However they are worded, all statements below give machine-learned estimates of the named method's results, not calculations or measurements. Some random noise has been added.

When the RuAl (110)/YAlO3 (100) interface with 2.6 atoms/nm² of N (remark: this method failed a lab check: a work of adhesion's change between two substrates) is treated with ML-estimated r2SCAN+rVV10, the relaxed interfacial work of separation is 1.57 J m⁻².
We report the ML-estimated r2SCAN work of adhesion (energy per area to part the interface into relaxed surfaces, leaving the impurity where the energy is lower) for an overlayer of Au (111) on B-terminated NbB2 (0001) with 3.0 S atoms per square nanometre at the buried interface (remark: not checked against measurements) as 0.5 J m⁻².
In the case of Ta-terminated tungsten carbide-type TaN (0001) covered first with N at an areal density of 11.5 nm^-2 and then with Ag (111) (remark: this method has passed no lab check, and failed one on pairs that react), the relaxed adhesion energy (work per area to split the interface, minimized over which surface keeps the impurity) from ML-estimated r2SCAN+rVV10 is 0.9 J m⁻².
This section concerns W (110) in contact with ScB2 (10-11) across an interface containing N impurities at 8.4e14 cm⁻² (remark: not checked against measurements), whose work of separation (relaxed separated slabs minus the joined interface, per unit area, with the impurity on its preferred side) in ML-estimated r2SCAN is 3.1 J m⁻².
